Machine-learning estimates, not calculations

Calculations on Sc on the Hf site adjacent to an interstitial Fe atom in monoclinic hafnium dioxide with ML-estimated HSE06 (remark: shallow levels aren't counted) yield an E(2-/-) - E_VBM of 5.6 eV.